Machine-learning estimates, not calculations

ML-predicted HSE06 hybrid DFT run on baddeleyite-type hafnium(IV) oxide, substitutional Na impurity at the Hf site paired with a substitutional As impurity at the Hf site finished: binding energy (positive if they attract) (As_Hf(+1) + Na_Hf(0) → As_Hf–Na_Hf(+1)) = 0.85 eV